formula, theory, predicted second layer's gap [eV]
In₀.₃₇₅Ga₀.₆₂₅As₀.₈₁₂₅P₀.₁₈₇₅/AlAs₁₋ₓSbₓ (x = 0.75) heterojunction (substrate: GaAs(001)), ML-HSE06+SOC, 0.87
Hg₀.₅₆₂₅Zn₀.₃₇₅Mg₀.₀₆₂₅S₀.₆₂₅Se₀.₁₂₅Te₀.₂₅/AlAs heterojunction (substrate: InP(001)), ML-HSE06+SOC, 1.71
In₀.₃₁₂₅Ga₀.₆₈₇₅As₀.₆₈₇₅P₀.₃₁₂₅/CdS heterojunction (substrate: GaAs(110)), ML-HSE06+SOC, 2.04
AlSb/In₀.₀₆₂₅Ga₀.₉₃₇₅As₀.₃₁₂₅Sb₀.₆₈₇₅ heterojunction (substrate: InP(001)), ML-HSE06+SOC, 0.571
MgSe/Si₁₋ₓGeₓ (x = 0.15625) heterojunction (substrate: Ge(110)), ML-HSE06+SOC, 0.90
Si0.4375Ge0.5625/Si0.34375Ge0.65625 on Si0.375Ge0.625(001), ML-HSE06+SOC, 0.93
InP/Al₀.₆₈₇₅Ga₀.₃₁₂₅As₀.₃₁₂₅Sb₀.₆₈₇₅ heterojunction (substrate: InP(001)), ML-HSE06+SOC, 1.31
HgₓZn₁₋ₓS (x = 0.5625)/GaP heterojunction (substrate: GaAs(001)), ML-HSE06+SOC, 1.60
CdSe/ZnS₁₋ₓTeₓ (x = 0.6875) heterojunction (substrate: Zn₀.₁₂₅Cd₀.₈₇₅Se(001)), ML-HSE06+SOC, 1.63
InₓGa₁₋ₓAs (x = 0.4375)/InₓGa₁₋ₓAs (x = 0.375) heterojunction (substrate: GaSb(001)), ML-HSE06+SOC, 0.261
Al0.1875Ga0.8125N/In0.25Al0.5625Ga0.1875N on In0.125Al0.875N(0001), ML-HSE06+SOC, 3.23
InₓAl₁₋ₓAs (x = 0.5625)/InP₁₋ₓSbₓ (x = 0.125) heterojunction (substrate: AlP(001)), ML-HSE06+SOC, 0.78
In₀.₁₈₇₅Ga₀.₈₁₂₅As₀.₂₅Sb₀.₇₅/InₓAl₁₋ₓSb (x = 0.3125) heterojunction (substrate: GaSb(001)), ML-HSE06+SOC, 1.21
In₀.₁₈₇₅Al₀.₁₂₅Ga₀.₆₈₇₅As/GaP₁₋ₓSbₓ (x = 0.625) heterojunction (substrate: InP(001)), ML-HSE06+SOC, 0.95
Si₁₋ₓGeₓ (x = 0.75)/Si₀.₅Ge₀.₄₃₇₅Sn₀.₀₆₂₅ heterojunction (substrate: Si(001)), ML-HSE06+SOC, 0.592
Ge0.875Sn0.125/Si0.0625Ge0.9375 on Ge(110), ML-HSE06+SOC, 0.75